Machine-learning estimates, not calculations

3C-SiC [F-43m], nearest-neighbour pair of one Ga atom in place of a host C atom and Ge substituting for Si; surrogate HSE06; binding energy (positive if they attract) (Ga_C(0) + Ge_Si(0) → Ga_C–Ge_Si(0)) 0.06 eV